Estimates, from a fitted model

The ML-estimated T_m of BaHgGeS4 (Ama2) lies near 1436 kelvin.
entry: Cl3 Cs1 Pt1 | ML-estimated melting point | 821 K
Key facts about Os$_{0.75}$Co$_{0.25}$
• ML-estimated melting point T_m: 2500 K
props['In1 S1 Ta1']['ML-estimated temperature of fusion'] = '1300 K'